# Surrogate-model predictions for materials that may not exist (not calculations)

We ran ML-r2SCAN on PdSi/GaAs(110) and found that its interfacial energy γ is 0.80 J/m^2.

When P6422 TaSi2(10-10) on P63/mmc MoS2(0001) is calculated with ML-r2SCAN+rVV10 (remark: this method failed a lab check), the work of separation (WoS) is 1.11 J/m^2.

When Ca4HfGa2GeO11 [No. 2] is calculated with ML-HSE06, the electronic part of the relative permittivity (εel) is 3.71.

We ran ML-r2SCAN on largely disordered Pb3Ir in contact with HfO2 (remark: a learned potential made the glass; this method failed a lab check) and found that its eWF is 4.14 eV.

When SrHfSc2SO5 [P63/mmc] (at 300 K) is calculated with ML-r2SCAN, the isotope-pure lattice thermal conductivity (LTC) is 7.4 W/mK.

When Bi2RuS7 [No. 15] is calculated with ML-r2SCAN+rVV10, the estimated electronic band gap is 0.57 eV.

When amorphous SiO2/HfO2 with an oxide layer of 50% Ba and 50% Gd is calculated with ML-r2SCAN (remark: a learned potential made the glass; this method failed a lab check; the HfO2 is largely crystalline), the ΔVt is -0.970 V.

We ran ML-HSE06 on Ca2BiGaO6 [No. 14] and found that its estimated electronic band gap is 2.75 eV.